Estimates from a network trained on simulations for real and hypothetical materials.

ML MoSi<sub>2</sub>N<sub>4</sub>/Td-MoTe<sub>2</sub> interface / ML-r2SCAN+rVV10 / rigid work of separation: 0.27 J m⁻²